Approximate values from a learned model (not calculations)

Task: estimate the ML-r²SCAN with HSE06 band edges result for CrB on top of AlN (101̄0) (remark: this method failed a lab check).
Answer: electron barrier 2.68 eV

Task: estimate the ML-r²SCAN with HSE06 band edges result for PtSn₄ on top of GaSb (110) (remark: this method failed a lab check).
Answer: electron barrier 0.46 eV

Task: estimate the ML-r²SCAN with HSE06 band edges result for CaAg on top of diamond (001) (remark: this method failed a lab check).
Answer: electron barrier 4.37 eV

Task: estimate the ML-r²SCAN with HSE06 band edges result for CaAu₅ on top of AlGaN₂ (101̄0) (remark: this method failed a lab check).
Answer: electron barrier 1.90 eV

Task: estimate the ML-r²SCAN with HSE06 band edges result for ScIn₃ on top of AlSb (001) (remark: this method failed a lab check).
Answer: electron barrier 0.66 eV

Task: estimate the ML-r²SCAN with HSE06 band edges result for VSn₂ on top of GaN (0001) (remark: this method failed a lab check).
Answer: electron barrier 0.57 eV

Task: estimate the ML-r²SCAN with HSE06 band edges result for VIr3 on AlGaN2(0001) (remark: this method failed a lab check).
Answer: electron barrier 2.35 eV

Task: estimate the ML-r²SCAN with HSE06 band edges result for YIr2 on Ga2AsSb(110) (remark: this method failed a lab check).
Answer: electron barrier 0.05 eV

Task: estimate the ML-r²SCAN with HSE06 band edges result for TiIr3 on AlGaAs2(001) (remark: this method failed a lab check).
Answer: electron barrier 0.86 eV

Task: estimate the ML-r²SCAN with HSE06 band edges result for Mg₂La on top of ZnS (001) (remark: this method failed a lab check).
Answer: electron barrier 0.77 eV

Task: estimate the ML-r²SCAN with HSE06 band edges result for LaS on top of diamond (001) (remark: this method failed a lab check).
Answer: electron barrier 4.28 eV

Q: What does ML-r²SCAN with HSE06 band edges give for Ru₂Si on top of β-Ga₂O₃ (010) (remark: this method failed a lab check)?
A: The electron barrier is 0.57 eV.